Estimated by a model fitted to DFT

Cu (110) [Fm3̄m] on top of Hf₂Ge (211) [I4/mcm]
functional: ML-estimated r2SCAN+rVV10
work of separation per unit area: 3.27 J m-2

P63/mmc TlInS2(0001) on C2221 Y3TaO7(110)
functional: ML-estimated r2SCAN+rVV10
work of separation per unit area: 0.38 J m-2

TaC (100) [Fm3̄m] on top of Ba₂Bi₂O₅ (011) [P2₁/c]
functional: ML-estimated r2SCAN+rVV10
remark: this method failed a lab check: work of separation
work of separation per unit area: 1.2 J m-2

Hf₃Ge₂ (110) [P4/mbm] on top of TaB₂ (101̄2) [P6/mmm]
functional: ML-estimated r2SCAN+rVV10
work of separation per unit area: 4.14 J m-2

Ir (111)/anatase-structured TiO₂ (001) interface
functional: ML-estimated r2SCAN+rVV10
remark: this method failed a lab check: a work of adhesion's change between two substrates
interface separation energy: 1.34 J m-2

Zr₃Te (101) [I4̄] on top of TmIn₃ (111) [Pm3̄m]
functional: ML-estimated r2SCAN+rVV10
work of separation per unit area: 2.11 J m-2

TaSb₂ (001) [C2/m] on top of Ca₂GeO₄ (100) [Pnma]
functional: ML-estimated r2SCAN+rVV10
remark: this method failed a lab check: work of separation
work of separation per unit area: 1.2 J m-2

TaRu (110) [P4/mmm] on top of IrO₂ (101) [P4₂/mnm]
functional: ML-estimated r2SCAN+rVV10
work of separation per unit area: 5.14 J m-2

V₈N (100) [P4₂/mnm] on top of Ni₃P (100) [I4̄]
functional: ML-estimated r2SCAN+rVV10
work of separation per unit area: 5.21 J m-2

P63/mmc Zr2InN(0001) on P41212 SiO2(100)
functional: ML-estimated r2SCAN+rVV10
remark: this method failed a lab check: work of separation
work of separation per unit area: 3.04 J m-2

P63/mmc Hf2S(0001) on Ibam SiSe2(110)
functional: ML-estimated r2SCAN+rVV10
remark: this method failed a lab check: work of separation
work of separation per unit area: 2.14 J m-2

PrMg (111) [Pm3̄m] on top of Pd (111) [Fm3̄m]
functional: ML-estimated r2SCAN+rVV10
work of separation per unit area: 3.95 J m-2